Machine-learning estimates, not calculations

At the ML-predicted r²SCAN+rVV10 level, tetragonal Nb5Se4(110) grown on trigonal CaMg2N2(10-11) (remark: this method failed a lab check: work of separation) shows an ideal work of separation (W_sep) of 1.3 J/m^2.
At the ML-predicted r²SCAN+rVV10 level, P63/mmc Ru(10-11) on P4/mmm K2PdCl4(001) (remark: this method failed a lab check: work of separation) shows an ideal work of separation (W_sep) of 1 J/m^2.
At the ML-predicted r²SCAN+rVV10 level, P42/mnm SnO2(100) on Fddd Ag2SO4(011) shows an ideal work of separation (W_sep) of 0.8 J/m^2.
According to ML-predicted r²SCAN+rVV10, tetragonal Zr5Te4(100) grown on monoclinic MoO2(100) has an ideal work of separation (W_sep) of 0.9 J/m^2.